P42/mnm MgSb2O6(100) on I4/mmm Ca2ZnN2(001) was studied in ML-r2SCAN+rVV10 with HSE06 band edges, where its VBO (MgSb₂O₆ − Ca₂ZnN₂) equals -3.1 eV.
Within ML-r2SCAN+rVV10 with HSE06 band edges, the CaTiO₃(010)/CaMg₂N₂(10-11) heterojunction is found to have a VBO (CaTiO₃ − CaMg₂N₂) of -2.0 eV.
I41/a CaMoO4(001) on I-42d AgAlTe2(110) was studied in ML-r2SCAN+rVV10 with HSE06 band edges, where its VBO (CaMoO₄ − AgAlTe₂) equals -3.7 eV.
P21/c ZnAs2(100) on Pnma P2Se3(101) was studied in ML-r2SCAN+rVV10 with HSE06 band edges, where its VBO (ZnAs₂ − P₂Se₃) equals 0.9 eV.
the Bi₄O₇(010)/Ag₃PSe₄(010) heterojunction was studied in ML-r2SCAN+rVV10 with HSE06 band edges, where its VBO (Bi₄O₇ − Ag₃PSe₄) equals -0.7 eV.
Within ML-r2SCAN+rVV10 with HSE06 band edges, the ZnTe(100)/InP(100) heterojunction is found to have a VBO (ZnTe − InP) of 0.4 eV.
Within ML-r2SCAN+rVV10 with HSE06 band edges, the NaCl(100)/Ba₅Sb₄(100) heterojunction, lattice match 2 is found to have a VBO (NaCl − Ba₅Sb₄) of -4.4 eV.
Within ML-r2SCAN+rVV10 with HSE06 band edges, the ScTaO₄(010)/orthorhombic BaTiO₃(100) heterojunction is found to have a VBO (ScTaO₄ − BaTiO₃) of -0.7 eV.
the Mg₄Ta₂O₉(0001)/Cs₂TeBr₆(111) heterojunction was studied in ML-r2SCAN+rVV10 with HSE06 band edges, where its VBO (Mg₄Ta₂O₉ − Cs₂TeBr₆) equals 0.0 eV.
Within ML-r2SCAN+rVV10 with HSE06 band edges, the Cs₂O(0001)/Mg₃Sb₂(0001) heterojunction, lattice match 2 is found to have a VBO (Cs₂O − Mg₃Sb₂) of 0.3 eV.
I4/mmm SnF4(001) on Pnma GdGaO3(100), fit 2 was studied in ML-r2SCAN+rVV10 with HSE06 band edges (remark: 4f levels left out), where its VBO (SnF₄ − GdGaO₃) equals -3.4 eV.
Within ML-r2SCAN+rVV10 with HSE06 band edges, the 4H SiC(11-20)/Cu₂HgSiTe₄(001) heterojunction is found to have a VBO (SiC − Cu₂HgSiTe₄) of -0.9 eV.
Within ML-r2SCAN+rVV10 with HSE06 band edges, the cubic HfO₂(111)/LiAlSi(110) heterojunction is found to have a VBO (HfO₂ − LiAlSi) of -4.1 eV.
the SnS₂(0001)/Mg₃Sb₂(10-11) heterojunction was studied in ML-r2SCAN+rVV10 with HSE06 band edges, where its VBO (SnS₂ − Mg₃Sb₂) equals -2.2 eV.
Within ML-r2SCAN+rVV10 with HSE06 band edges, R-3m La2GeI2(0001) on P3221 SiO2(10-10) is found to have a VBO (La₂GeI₂ − SiO₂) of 4.7 eV.
Within ML-r2SCAN+rVV10 with HSE06 band edges, the SrS₂(112)/HgCdTe₂(100) [zincblende (110)] heterojunction is found to have a VBO (SrS₂ − HgCdTe₂) of -0.1 eV.
the Ba₃TiS₅(001)/PbS(100) heterojunction was studied in ML-r2SCAN+rVV10 with HSE06 band edges, where its VBO (Ba₃TiS₅ − PbS) equals -0.5 eV.
Within ML-r2SCAN+rVV10 with HSE06 band edges, the SnSe(100) (Pnma)/Sb₂Te₂Se(0001) heterojunction is found to have a VBO (SnSe − Sb₂Te₂Se) of 0.1 eV.
the MgBr₂(0001)/CaMg₂Bi₂(0001) heterojunction was studied in ML-r2SCAN+rVV10 with HSE06 band edges, where its VBO (MgBr₂ − CaMg₂Bi₂) equals -5.0 eV.
Within ML-r2SCAN+rVV10 with HSE06 band edges, the AgCuS(110)/Ca₂Si(011) heterojunction is found to have a VBO (AgCuS − Ca₂Si) of -0.8 eV.
P21/m ZrS3(001) on C2/m SrBi2O4(100) was studied in ML-r2SCAN+rVV10 with HSE06 band edges, where its VBO (ZrS₃ − SrBi₂O₄) equals -1.0 eV.
the PrAlO₃(01-12)/CaSnF₆(01-12) heterojunction was studied in ML-r2SCAN+rVV10 with HSE06 band edges (remark: 4f levels left out), where its VBO (PrAlO₃ − CaSnF₆) equals 4.6 eV.
the In₆WO₁₂(0001)/CuBS₂(103) heterojunction was studied in ML-r2SCAN+rVV10 with HSE06 band edges, where its VBO (In₆WO₁₂ − CuBS₂) equals -2.4 eV.
the InSe(0001) (P6₃/mmc)/SrSi₆N₈(100) heterojunction was studied in ML-r2SCAN+rVV10 with HSE06 band edges, where its VBO (InSe − SrSi₆N₈) equals 1.5 eV.
the RbBr(100)/InPO₄(010) heterojunction was studied in ML-r2SCAN+rVV10 with HSE06 band edges, where its VBO (RbBr − InPO₄) equals 1.6 eV.
Within ML-r2SCAN+rVV10 with HSE06 band edges, the Te₂O₅(001)/GaGeTe(0001) heterojunction is found to have a VBO (Te₂O₅ − GaGeTe) of -3.3 eV.
the Mg₂NF(001)/CsF(100) heterojunction was studied in ML-r2SCAN+rVV10 with HSE06 band edges, where its VBO (Mg₂NF − CsF) equals 4.3 eV.
the LuNbO₄(110)/Si(110) heterojunction was studied in ML-r2SCAN+rVV10 with HSE06 band edges, where its VBO (LuNbO₄ − Si) equals -3.4 eV.
Within ML-r2SCAN+rVV10 with HSE06 band edges, the ZnWO₄(010)/SiO₂(100) (P4₁2₁2) heterojunction is found to have a VBO (ZnWO₄ − SiO₂) of -0.2 eV.
Within ML-r2SCAN+rVV10 with HSE06 band edges, the cubic C(110)/CuInO₂(01-12) heterojunction is found to have a VBO (C − CuInO₂) of -0.2 eV.
P4/nmm SrHCl(001) on P-3m1 Ge2Sb2Te5(0001) was studied in ML-r2SCAN+rVV10 with HSE06 band edges, where its VBO (SrHCl − Ge₂Sb₂Te₅) equals -2.3 eV.
the SnO(001)/GaGeTe(0001) heterojunction was studied in ML-r2SCAN+rVV10 with HSE06 band edges, where its VBO (SnO − GaGeTe) equals 0.2 eV.